Compound; Symmetry; Case; Functional; E_surf [J m⁻²]
NaAgZn4Al2Te8; No. 4; (001) surface plane; ML-r2SCAN; 0.26
LiScSe2; No. 92; (100) surface plane; ML-r²SCAN+rVV10; 0.60
Co4Ni3Cr2V3O16; No. 4; (102) surface plane; ML-r2SCAN; 1.35
ordered Cs1.5Na1.5Ag4Hg2Pt3; No. 51; (221) surface plane; ML-r2SCAN; 0.56
Li3TaSe4; I-43m; (110) surface; ML-r²SCAN+rVV10; 0.43
Rh3Sc; No. 167; (0001) surface plane; ML-r2SCAN; 2.07
AgMg2GaTe4; No. 121; (112) surface plane; ML-r²SCAN+rVV10; 0.50
YZr2V3N3; No. 25; (010) surface plane; ML-r2SCAN; 1.84
Hf4Zr3Sc4AlIn4; No. 35; (100) surface plane; ML-r2SCAN; 1.56
NaBaSn2F10·2H2O; No. 12; (10-1) surface plane; ML-r2SCAN; 0.19
AgGaHfSe4; No. 74; (100) surface plane; ML-r²SCAN+rVV10; 0.49
NbMo2O8; No. 11; (100) surface plane; ML-r2SCAN; 0.33